Ca$_4$Ga$_5$Co$_2$As$_2$ in P4/nmm was studied in ML-PBEsol, where its bulk modulus equals 66 GPa.
Within ML-r2SCAN, amorphous lanthanum hafnium strontium oxide (La$_{0.55}$Hf$_{0.27}$Sr$_{0.18}$O$_{1.545}$) (remark: a learned potential made the glass) is found to have a static dielectric constant of 22.
Within ML-r2SCAN+rVV10, CsCd$_2$InS$_4$ in Cm (T/K = 300) is found to have an isotopically pure lattice thermal conductivity of 0.9 W/(m K).
Within ML-HSE06 with spin–orbit coupling, the InGaP (In content 75%)/SiGe (Ge content 87.5%) heterojunction grown on Si(001) (remark: this method failed a lab check) is found to have an electron barrier from the first layer into the second of 0.1 eV.
Within ML-r2SCAN+rVV10, amorphous In60Sn14Ga14Ge12 oxide (remark: a learned potential made the glass) is found to have a formation energy of -1.8 eV/atom.
Within ML-r2SCAN, Sr$_2$Pt$_3$PdAs$_4$ in P$\bar{4}$m2 is found to have a shear modulus of 31 GPa.
Within ML-r2SCAN, Th$_3$Te$_2$C(012) in P$\bar{1}$ is found to have a surface energy of 0.8 J/m2.
A Be-on-Te antisite in Ca$_3$BeTe$_4$ in P$\bar{4}$3m was studied in ML-HSE06 (remark: further charges may be stable), where its transition level above valence band (0/-1) equals 2.5 eV.